Surrogate-model predictions

- zinc-blende GaP (space group F-43m), Mg at a site normally held by Ga next to Ni at a site normally held by Ga: ML-predicted HSE06 (remark: shallow levels aren't counted) ε(0/-1) above the valence band maximum 0.11 eV
- beta-Si3N4, Ca at a site normally held by Si with Ti at a site normally held by Si as its nearest neighbour: ML-estimated HSE06 (remark: shallow levels aren't counted) energy of the -2/-3 transition above the valence band top 4.91 eV
- cubic AlAs, Ga on the Al sublattice next to one Al atom in place of a host As atom: surrogate HSE06 (remark: shallow levels aren't counted) +2/+1 thermodynamic level (from VBM) 0.06 eV
- α-quartz SiO2, extra Na atom between lattice sites immediately neighbouring Te occupying one O site: ML-estimated HSE06 (remark: shallow levels aren't counted) transition level above valence band (+3/+1) 0.52 eV
- ceria (CeO2) (space group Fm-3m), Re on Ce's site next to interstitial vanadium (V, which isn't a vacancy): surrogate hybrid DFT (HSE06) (remark: shallow levels aren't counted) ε(2+/1+) − E_v 2.7 eV
- 3C-SiC, Sr substituting for C paired with a single Al atom replacing C at nearest-neighbour distance: ML-HSE06 (remark: shallow levels aren't counted) ε(+2/+1) above the valence band maximum 0.54 eV
- wurtzite GaN (space group P63mc), single Si atom replacing Ga adjacent to the N monovacancy: ML-predicted HSE06 (remark: shallow levels aren't counted) transition level above valence band (+2/+1) 2.43 eV
- SiGe, ordered as zinc blende (the real alloy is random), single I atom replacing Si immediately neighbouring one Sn atom in place of a host Si atom: surrogate HSE06 (remark: shallow levels aren't counted) ε(0/-1) above the valence band maximum 1.05 eV